These calculated values have been blurred a little, so none is exact

| formula | space group | system | method | remark | result |
|---|---|---|---|---|---|
| zinc-blende GaAs | F-43m | nearest-neighbor pair of a Si_Ga substitution and nitrogen on the arsenic site | approximate HSE06 | - | fixed-charge binding energy for N_As(0) + Si_Ga(+1) + 2 e⁻ → N_As–Si_Ga(-1) -0.11 eV |
| zinc-blende BN | - | O on N's site next to interstitial H | approximate HSE06 | - | energy released by the reaction O_N(+1) + H_i(+1) → O_N–H_i(+2) -0.13 eV |
| monoclinic HfO2 | - | Zr on Hf's site next to interstitial O | approximate HSE06 | - | stabilization energy of the pair in Zr_Hf(0) + O_i(-2) → Zr_Hf–O_i(-2) -0.12 eV |
| w-AlN | - | Zr_Al substitution beside a Mg_Al substitution | approximate HSE06 | - | defect-pair binding energy for Mg_Al(0) + Zr_Al(+1) → Mg_Al–Zr_Al(+1) -0.21 eV |
| β-Ga2O3 | - | sulfur on the oxygen site beside lithium at a gallium site | approximate HSE06 | Li_Ga–S_O(+4) has rearranged away from the named sites | binding energy with the Fermi level at mid-gap 2.08 eV |
| 4H-SiC | - | O_C-Ti_Si complex | approximate HSE06 | - | binding energy (positive if they attract) (Fermi level at the valence band's top) 0.92 eV |
| wurtzite ZnO | P63mc | substitutional F on the O sublattice paired with S replacing an O atom | approximate HSE06 | - | binding energy (positive if they attract) (Fermi level at the conduction band's bottom) 0.07 eV |
| wurtzite GaN | - | nearest-neighbour pair of the H_i defect and a vacancy left by a missing Ga atom | approximate HSE06 | - | binding energy (positive if they attract) (between neutral defects) 4.65 eV |